Surrogate-model predictions

| formula | functional | remark | work of separation [J/m²] |
|---|---|---|---|
| Au(001)–Ti-terminated Ti$_2$GaC(0001) interface | estimated r2SCAN+rVV10 | this method has passed no lab check, and failed one on pairs that react | 4.53 |
| Pm-3m ZrIr3(100) on P63/mmc Co(0001) | estimated r2SCAN+rVV10 | - | 4.61 |
| ZrN(100) [Fm-3m]/ScPt$_3$(100) [Pm-3m] | estimated r2SCAN+rVV10 | - | 3.48 |
| La$_2$O$_3$(0001) [P-3m1]/CaMoO$_4$(001) [I4$_1$/a] | estimated r2SCAN+rVV10 | - | 0.95 |
| I4/mmm SnF4(001) on P21/c Ag2SiS3(001) | estimated r2SCAN+rVV10 | - | 0.2 |
| Li$_3$TaO$_4$(001) [C2/c]/KAuO$_2$(010) [Pmmm] | estimated r2SCAN+rVV10 | - | 0.28 |
| V(110) [Im-3m]/Si$_2$N$_2$O(110) [Cmc2$_1$] | estimated r2SCAN+rVV10 | this method failed a lab check: work of separation | 2.85 |
| Zr$_5$Si$_3$(10-10) [P6$_3$/mcm]/AlTi$_4$N$_3$(0001) [P6$_3$/mmc] | estimated r2SCAN+rVV10 | - | 4.48 |
| In(101) [I4/mmm]/Ni$_3$N(0001) [P6$_3$22] | estimated r2SCAN+rVV10 | - | 2.99 |
| Ag(111)–Ta$_2$Si(101) interface | estimated r2SCAN+rVV10 | this method has passed no lab check, and failed one on pairs that react | 2.5 |
| Pb(001)–Ta$_2$O$_5$(111) interface | estimated r2SCAN+rVV10 | this method failed a lab check: a work of adhesion's change between two substrates | 0.4 |
| P63mc InN(0001)A on R-3m Bi2Se3(0001) | estimated r2SCAN+rVV10 | - | 0.96 |
| Pm-3n Nb3Sn(100) on I41/a SrMoO4(001) | estimated r2SCAN+rVV10 | this method failed a lab check: work of separation | 1.69 |
| TiH$_2$(112) [I4/mmm]/NiAs(10-10) [P6$_3$/mmc] | estimated r2SCAN+rVV10 | - | 1.91 |
| I4/mmm MoSi2(101) on I41/amd Sn(100) | estimated r2SCAN+rVV10 | - | 1.76 |
| AcH$_2$(111) [Fm-3m]/PdCoO$_2$(0001) [R-3m] | estimated r2SCAN+rVV10 | - | 4.77 |
| BiOF(001) [P4/nmm]/PbTiO$_3$(210) [P4mm] | estimated r2SCAN+rVV10 | - | 1 |
| Na(100) [Im-3m]/TiAl(110) [P4/mmm] | estimated r2SCAN+rVV10 | - | 0.88 |
| InTe(100) [Fm-3m]/ScSe(100) [Fm-3m] | estimated r2SCAN+rVV10 | - | 0.76 |
| MoO$_2$(001) [P4$_2$/mnm]/TiGe$_2$(111) [Fddd] | estimated r2SCAN+rVV10 | - | 1.34 |
| Nb$_4$AlC$_3$(0001) [P6$_3$/mmc]/Ti$_2$C(111) [Fd-3m] | estimated r2SCAN+rVV10 | - | 5.62 |
| HfSi$_2$(010) [Cmcm]/YZn(100) [Pm-3m] | estimated r2SCAN+rVV10 | - | 3.92 |
| R-3c Ni3C(11-23) on P63/m Nb3Te4(10-10) | estimated r2SCAN+rVV10 | - | 1.95 |
| Fd-3m YNi2(110) on Fm-3m K2Te(111) | estimated r2SCAN+rVV10 | this method failed a lab check: work of separation | 0.71 |
| PdCu$_3$(100) [Pm-3m]/Co$_2$MnSn(111) [Fm-3m] | estimated r2SCAN+rVV10 | - | 3.64 |
| Y$_5$Ge$_3$(0001) [P6$_3$/mcm]/Ag(111) [Fm-3m] | estimated r2SCAN+rVV10 | - | 1.8 |
| R-3m RbLuSe2(10-14) on Immm Na2PtO2(001) | estimated r2SCAN+rVV10 | - | 0.87 |
| R-3m KNdS2(0001) on P-6m2 GaSe(0001) | estimated r2SCAN+rVV10 | - | 0.18 |
| Cu(110) [Fm-3m]/CaIn$_2$P$_2$(0001) [P6$_3$/mmc] | estimated r2SCAN+rVV10 | this method failed a lab check: work of separation | 2.35 |
| Al(001)–Ta-terminated Ta$_2$B(001) interface | estimated r2SCAN+rVV10 | this method has passed no lab check, and failed one on pairs that react | 3.73 |
| Ti(0001) [P6$_3$/mmc]/BaAgSb(10-10) [P6$_3$/mmc] | estimated r2SCAN+rVV10 | this method failed a lab check: work of separation | 1.53 |
| GeSe(001) [Pnma]/SrN$_2$O$_6$(110) [Pa-3] | estimated r2SCAN+rVV10 | - | 0.19 |